compound  symmetry  system  method  remark  result
tin  #227  -  ML-r2SCAN meta-GGA  -  phonon free energy F_ph(600 K) -215 meV/atom
ordered Ba1.75Ca0.25Cu3NiSb4  #17  -  ML-r2SCAN meta-GGA  -  luminous transmittance T_lum for a 10 nm thin film 40 %
CaLa3Mg2Sc6S12  #85  -  ML-r2SCAN meta-GGA  -  real dielectric function ε_1(633 nm) -1
Ba3Rh2In4  #12  -  ML-r2SCAN meta-GGA  -  reflectance at 650 nm 53 %
Ca3In2  #71  -  ML-r2SCAN meta-GGA  probably metallic, and in good metals electrons carry most of the heat  glass limit of κ_lat 0.48 W m⁻¹ K⁻¹
Sm3AlIn2Ag2Te4S6  #148  -  ML-r2SCAN meta-GGA  4f levels left out  estimated E_gap with SO coupling 1.4 eV
ZnGeSiO5  #62  -  ML-r2SCAN shifted to the HSE06 gap  -  linear absorption coefficient (direct transitions, 589 nm) 0 per μm
Y4Sb3Se  Cmmm  -  ML-r2SCAN+rVV10  -  Poisson's ratio (μ) 0.24
Cu(H2AsO2)2  #147  -  ML-r2SCAN meta-GGA  -  largest gap in the phonon spectrum 1519 1/cm
Ti2WNi  #123  -  ML-DFT (PBEsol)  -  saturation magnetization 0.04 T
La8Al7MoO24  #2  -  ML-r2SCAN meta-GGA  -  cohesive energy (E_coh) 6.8 eV/atom
Ti(MnO3)2  #14  absolute temperature 300 K  ML-r2SCAN+U  -  phonon thermal conductivity (κ_ph) 15 W m⁻¹ K⁻¹
Pt3GeSe5  #187  -  ML-r2SCAN meta-GGA  -  lowest of the three principal unscreened plasma energies 2.3 eV
Nb3V4As4  #6  -  ML-r2SCAN meta-GGA  -  smallest principal plasma frequency 1.7 eV
Pb2PuI8  C2/m  -  ML-r2SCAN+rVV10 shifted to the HSE06 gap  -  birefringence value (Δn) at λ = 589 nm 0.4
Cmce Ba2PdF6(100) on Fm-3m LaN(100)  -  -  ML-r2SCAN+rVV10  -  shortest distance across the interface 2.4 angstrom
Sn2Cu3  #129  -  ML-r2SCAN meta-GGA  -  lowest of the three principal unscreened plasma energies 6.2 eV
TaAuZnAl  #47  -  ML-r2SCAN meta-GGA  -  interband ε_2 at 1 eV 21
Ba3YSe4  #84  -  ML-r2SCAN+rVV10  -  Pugh's ductility index (B/G) 1.8
As7SbS5  #63  -  ML-r2SCAN+rVV10  -  average volume per atom 26 Å³ per atom
ordered ZnSe0.75S0.25  #31  -  ML-HSE06 hybrid DFT  -  estimated E_gap with SO coupling 2.6 eV
Ga3Te2Se  #63  -  ML-r2SCAN meta-GGA  -  transverse elastic wave velocity v_t 1.7 km s⁻¹
C10H9AgI3N3O3S  #2  -  ML-r2SCAN + spin-orbit coupling  -  conduction-band spin-splitting coefficient α 0.000 eV Å
Ga9As8N  P1  -  ML-r2SCAN meta-GGA  -  density 5.4 g/cm^3